Machine-learning estimates, not calculations

SrMg(100) [Pm$\bar{3}$m] grown on TiH$_{2}$(112) [I4/mmm] by ML-estimated r²SCAN+rVV10 → work of separation 1.62 J m-2
Nb$_{4}$AlC$_{3}$(0001) [P6$_{3}$/mmc] grown on ZrB$_{12}$(111) [Fm$\bar{3}$m] by ML-estimated r²SCAN+rVV10 → work of separation 7.84 J m-2
PdGe(111) [Pnma] grown on Tm(10$\bar{1}$0) [P6$_{3}$/mmc] by ML-estimated r²SCAN+rVV10 → work of separation 3.42 J m-2
Sb$_{2}$Te(0001) [P$\bar{3}$m1] grown on Co$_{2}$Si(101) [Pnma] by ML-estimated r²SCAN+rVV10 → work of separation 1.99 J m-2
P63/mmc Ta2GaC(0001) on P4/mmm MnIr(101) by ML-estimated r²SCAN+rVV10 → work of separation 5.06 J m-2
Mo(110) on top of NaTaO$_{3}$(010) by ML-estimated r²SCAN+rVV10 (remark: this method failed a lab check: a work of adhesion's change between two substrates) → work of separation 0.91 J m-2
NbPd$_{3}$(001) [I4/mmm] grown on HoS(100) [Fm$\bar{3}$m] by ML-estimated r²SCAN+rVV10 → work of separation 2.86 J m-2
P63/mmc Mg(0001) on P-3m1 CaO2H2(0001) by ML-estimated r²SCAN+rVV10 (remark: this method failed a lab check: work of separation) → work of separation 0.25 J m-2
Im-3m W(100) on P-31m Ta2N(0001) by ML-estimated r²SCAN+rVV10 → work of separation 6.01 J m-2
NiO(100) [Fm$\bar{3}$m] grown on CaCl$_{2}$(010) [Pnnm] by ML-estimated r²SCAN+rVV10 → work of separation 0.37 J m-2
Pm-3m NdHg(111) on Fd-3m LaMg2(111) by ML-estimated r²SCAN+rVV10 → work of separation 1.82 J m-2
P4/mbm Nb3Si2(110) on I4/mmm Y2BiO2(101) by ML-estimated r²SCAN+rVV10 → work of separation 2.07 J m-2
Mo$_{2}$GaC(0001) [P6$_{3}$/mmc] grown on Zr$_{5}$Al$_{3}$C(0001) [P6$_{3}$/mcm] by ML-estimated r²SCAN+rVV10 → work of separation 4.58 J m-2
Ba$_{3}$SnO(100) [Pm$\bar{3}$m] grown on HgCdO$_{2}$(11$\bar{1}$) [C2/m] by ML-estimated r²SCAN+rVV10 (remark: this method failed a lab check: work of separation) → work of separation 2.19 J m-2
Cmcm TaB(010) on P-3m1 SrMg2Sb2(0001) by ML-estimated r²SCAN+rVV10 (remark: this method failed a lab check: work of separation) → work of separation 2.21 J m-2
KGa$_{3}$(112) [I$\bar{4}$m2] grown on BaO(100) [Fm$\bar{3}$m] by ML-estimated r²SCAN+rVV10 → work of separation 0.68 J m-2
Ti$_{3}$O(10$\bar{1}$1) [P$\bar{3}$1c] grown on SrCO$_{3}$(101) [Pnma] by ML-estimated r²SCAN+rVV10 (remark: this method failed a lab check: work of separation) → work of separation 1.22 J m-2
CoPt(001) [P4/mmm] grown on Ba$_{4}$As$_{2}$O(101) [I4/mmm] by ML-estimated r²SCAN+rVV10 (remark: this method failed a lab check: work of separation) → work of separation 1.75 J m-2
CoSi$_{2}$(110) [Fm$\bar{3}$m] grown on C(0001) [P6$_{3}$/mmc] by ML-estimated r²SCAN+rVV10 → work of separation 0.36 J m-2
P63/mmc Ti2InN(0001) on Fm-3m HgPo(100) by ML-estimated r²SCAN+rVV10 → work of separation 3.29 J m-2
BaSrTi$_{2}$O$_{6}$(110) [I4mm] [perovskite (100)] grown on BaCu$_{2}$O$_{2}$(001) [I4$_{1}$/amd] by ML-estimated r²SCAN+rVV10 → work of separation 2.57 J m-2
P63/mmc AuSn(10-11) on R-3m Ti8C5(01-12) by ML-estimated r²SCAN+rVV10 → work of separation 2.56 J m-2
TbMg(110) [Pm$\bar{3}$m] grown on MnPt(110) [P4/mmm] by ML-estimated r²SCAN+rVV10 → work of separation 3.16 J m-2
Pnnm Ti2Se(010) on P42/mnm Ti2N(110) by ML-estimated r²SCAN+rVV10 → work of separation 3.45 J m-2
I4/mcm Fe2B(001) on Pm-3m NiAl(110) by ML-estimated r²SCAN+rVV10 → work of separation 3.91 J m-2
CoAl(110) on top of TiSi-ended Ti$_{5}$Si$_{3}$(0001) by ML-estimated r²SCAN+rVV10 (remark: this method has passed no lab check, and failed one on pairs that react) → work of separation 3.44 J m-2
Fm-3m PbTe(111) on P-3m1 AgScSe2(10-12) by ML-estimated r²SCAN+rVV10 → work of separation 0.45 J m-2
I4/mmm In(101) on Fm-3m AgBr(100) by ML-estimated r²SCAN+rVV10 (remark: this method failed a lab check: work of separation) → work of separation 0.71 J m-2
Ti$_{3}$O(0001) [P$\bar{3}$1c] grown on GeO$_{2}$(10$\bar{1}$0) [P3$_{1}$21] by ML-estimated r²SCAN+rVV10 (remark: this method failed a lab check: work of separation) → work of separation 4.62 J m-2
LaZn$_{5}$(10$\bar{1}$0) [P6/mmm] grown on Nb$_{2}$Se$_{9}$(001) [P$\bar{1}$] by ML-estimated r²SCAN+rVV10 (remark: this method failed a lab check: work of separation) → work of separation 2.26 J m-2
BaTe$_{2}$(100) [I4/mcm] grown on Ca$_{2}$Ge(100) [Pnma] by ML-estimated r²SCAN+rVV10 → work of separation 1.5 J m-2
TiGe$_{2}$(010) [Fddd] grown on Au(111) [Fm$\bar{3}$m] by ML-estimated r²SCAN+rVV10 → work of separation 2.38 J m-2